At the ML-DFT-HSE06 level, a K₂SnSe₃(001) slab in P1̄, No. 2 (from the bulk band edges) shows an E_vac − E_VBM of 5.52 eV. At the ML-DFT-r2SCAN level, Lu₂Se₂S in Immm, No. 71 (temperature: 300) shows a κ_L (avg., isotopically pure, 300 K, r2SCAN-BTE) of 6.9 W/m-K. According to ML-BEEF-vdW, on RPBE's structures, a TaNbN₃(010) slab in Pmmn, No. 59 has a ΔE_OOH* (BEEF-vdW) of 2.97 eV. At the ML-r²SCAN with hybrid band edges level, amorphous Ge0.6Zr0.4O2 on monolayer WS2 (remark: a learned potential made the glass; this method failed a lab check) shows an electron tunneling barrier of 0.91 eV. According to ML-DFT-r2SCAN, amorphous Ti75Cu15Zr10 oxide (remark: a learned potential made the glass) has a DC dielectric constant of 29.2. At the ML-DFT-r2SCAN level, a crystalline Zr₃TaN₄/SiO₂ gate stack (remark: a learned potential made the glass; this method failed a lab check) shows an effective gate work function φ_m,eff of 4.67 eV. At the ML-DFT-r2SCAN level, Mg₃AgGa₃Ge₂ in P6̄2m, No. 189 shows a K_0 of 68 GPa. At the ML-r²SCAN+rVV10 with HSE06 band edges level, Cu₃Au(111)/In₂O₃(110) (bixbyite type) shows a barrier height Φ_Bn of 0.09 eV.